# Properties predicted by machine learning (not calculations)

compound & space group & case & method & remark & result \\
\hline
nickel & P4₁32, no. 213 & dilute limit of Sn doping & ML-r²SCAN & - & solution energy referenced to the solute's elemental chemical potential 0.00 eV \\
a-Si-Y-Ta-O (cation ratio Si:Y:Ta = 54:32:14) & - & - & ML-r²SCAN & a learned potential made the glass & formation energy per atom (ΔEf) -3.19 eV atom⁻¹ \\
PtS₂ monolayer/Zn (10-10) interface & - & - & ML-r2SCAN+rVV10 with HSE06 band edges & this method failed a lab check & n-type Schottky barrier 0.78 eV \\
YTi₄Hf₅ & I4/m, no. 87 & (110) face & an ML model of the study of adsorption in HSE06 (starting from r2SCAN's structures) & - & ΔE_ads(OH) at the HSE06 level -2.43 eV \\
Li₃Hf₄Ti₂N₉ & Pm, no. 6 & - & ML-r2SCAN and HSE06 & - & static dielectric constant κ 63.1 \\
SrMg₂Ti₂O₇ & Imm2, no. 44 & - & ML-r²SCAN & - & electron effective mass m* 2.03 mₑ \\
amorphous tungsten-iridium-boron-nitrogen (40 at.% W, 15 at.% Ir, 12 at.% B and 33 at.% N) & - & - & ML-r²SCAN & a learned potential made the glass & material density 14.46 g/cm3 \\
Cs2KSnF6 & R-3m & - & ML-r2SCAN+U and HSE06 & - & static dielectric constant κ 8.6 \\
amorphous Al43Ta34Hf23 oxide & - & - & ML-r2SCAN+rVV10 & a learned potential made the glass & elastic modulus (E) 127 GPa \\
ZrMoO₅ & I4/mmm, no. 139 & - & ML-r2SCAN+rVV10 & - & estimated VBM–CBM gap 2.27 eV \\
Li₂Ga₃SbO₈ & P4₃32, no. 212 & - & ML-DD-r2SCANH with spin-orbit coupling & - & estimated VBM–CBM gap 6.42 eV \\
amorphous Ge0.7Zr0.3O2 on InGaAs2 & - & - & ML-r2SCAN with hybrid band edges & a learned potential made the glass; this method failed a lab check & conduction-edge offset (barrier for electrons) 2.13 eV \\
AgMn₃AlO₈ & R-3m, no. 166 & - & ML-HSE & - & estimated VBM–CBM gap 2.38 eV \\
a-Y-Zr-O (cation ratio Y:Zr = 67:33) & - & - & ML-r2SCAN+rVV10 & a learned potential made the glass & elastic modulus (E) 122 GPa \\
RaNb₄CdO₁₂ & C2/m, no. 12 & - & ML-r2SCANh & - & estimated VBM–CBM gap 3.66 eV \\
film of Rh (001) on Ta₃N₅ (110) & - & - & ML-r2SCAN+rVV10 with HSE06 band edges & - & n-type Schottky barrier 0.76 eV \\